Learned estimates of DFT results for known or invented materials (not first-principles results).

| compound | symmetry | theory | electronic permittivity |
|---|---|---|---|
| BiCuGa2Cl8 | Imm2, orthorhombic | ML-r2SCANh | 3.28 |